Formula	Symmetry	Functional	Formation energy per atom [eV/atom]
CaMgTiSe2S	Cc	ML-r2SCAN	-1.67
Zn₃Ag₆Sn₃Te₆Se₄S₂	Pm	ML-HSEsol	-0.33
LiInPaCl₆	Imm2	ML-r2SCAN+rVV10	-1.92
Tl₃CeSb₂Se₆	P2₁	ML-r2SCAN+rVV10	-0.77
Mg4BeSe5	P4/nmm	ML-HSE06	-1.24
Y₇AlCSi₇O₂₈	P1	ML-PBE0	-3.18
KYbV₃O₉	P6̄c2	ML-r2SCAN	-2.79
V₄SiC₂P	P6̄m2	ML-r2SCAN	-0.69